These calculated values have been blurred a little, so none is exact.

Approximate HSE06 hybrid DFT predicts the E_bind (neutral pair from neutral constituents, positive means attraction) for substitutional aluminum complexed with substitutional beryllium in C (Fd-3m) to be about 5.01 eV.
[approximate HSE06 hybrid DFT] The E_bind (neutral pair from neutral constituents, positive means attraction) for B on C's site next to P on Si's site in 3C-SiC (F-43m) is about 2.5 eV.
The approximate HSE06 hybrid DFT result for the E_bind (neutral pair from neutral constituents, positive means attraction) of a substitutional fluorine impurity at the carbon site complexed with the carbon vacancy in 4H-CSi is 2.50 eV.
The approximate HSE06 hybrid DFT functional places the E_bind (neutral pair from neutral constituents, positive means attraction) for O on N's site next to Si on B's site in BN (F-43m) at 2.83 eV.
The E_bind (neutral pair from neutral constituents, positive means attraction) that approximate HSE06 hybrid DFT assigns to a substitutional gallium impurity at the indium site complexed with a substitutional tin impurity at the indium site in bixbyite In2O3 is about 0.2 eV.
Next is a substitutional scandium impurity at the hafnium site complexed with the hydrogen interstitial in monoclinic HfO2, where approximate HSE06 hybrid DFT puts the E_bind (neutral pair from neutral constituents, positive means attraction) at 4.9 eV.
System: substitutional sulfur complexed with substitutional tellurium in diamond cubic Si (Fd-3m); functional: approximate HSE06 hybrid DFT; E_bind (neutral pair from neutral constituents, positive means attraction): 1.80 eV.
Approximate HSE06 hybrid DFT puts the E_bind (neutral pair from neutral constituents, positive means attraction) for a substitutional magnesium impurity at the titanium site complexed with the oxygen vacancy in anatase O2Ti at about 5.00 eV.
Approximate HSE06 hybrid DFT | a substitutional aluminum impurity at the gallium site complexed with the zinc vacancy in GaInO4Zn (P2/m, ordered mixed crystal) (remark: the host may rearrange around Al_Ga–v_Zn(0); Al_Ga–v_Zn can rearrange into a lower defect; the host may rearrange around v_Zn(0)) | E_bind (neutral pair from neutral constituents, positive means attraction) | 0.42 eV
In the case of Ga on Si's site next to interstitial F in diamond cubic Si (Fd-3m), the E_bind (neutral pair from neutral constituents, positive means attraction) from approximate HSE06 hybrid DFT is about 1.92 eV.
